Crystal & Functional & Remark & Static dielectric constant \\
\hline
SnAlBaO$_x$ glass (Sn:Al:Ba = 62:19:19) & ML-r²SCAN & a learned potential made the glass & 13.1 \\
amorphous Se92Al8 oxide & ML-r²SCAN & a learned potential made the glass & 9.1 \\
amorphous Si70Ti30 oxide & ML-r²SCAN & a learned potential made the glass & 6.12 \\
BiPbBaO$_x$ glass (Bi:Pb:Ba = 47:34:19) & ML-r²SCAN & a learned potential made the glass & 17.5 \\